Approximate values from a learned model for known or invented materials (not simulated directly).

At the ML-r²SCAN level, a pair of Pd_Sn and Sn_Pd antisite defects in K₂Pd₂Sn [P3̄m1, #164] (charge: 0) shows a site-exchange energy for two neighboring atoms of 1.3 eV.

According to ML-r²SCAN, Ga₂SbAsSe₂ [Pbam, #55] has a m_h* of 0.6 m_e.

According to ML-r²SCAN, MgMo2Ga [I4/mmm] has a bulk elastic modulus of 150 GPa.

At the ML-HSE06 + spin-orbit coupling level, In0.1875Ga0.8125Sb/In0.375Al0.625Sb on InAs(001) (remark: this method failed a lab check) shows a conduction band step from In₀.₁₈₇₅Ga₀.₈₁₂₅Sb to In₀.₃₇₅Al₀.₆₂₅Sb of 0.5 eV.